| Formula | Space group | System | Theory | Result |
|---|---|---|---|---|
| Cs2TiF5 | No. 47 | - | ML-hybrid DFT (HSE06) | predicted smallest valence-to-conduction band separation at the same k-point 3.40 eV |
| GeSi2N4 | No. 176 | at a temperature of 300 K | ML-r2SCAN+rVV10 | percent of lattice heat conduction due to interband phonon tunneling 0.6 |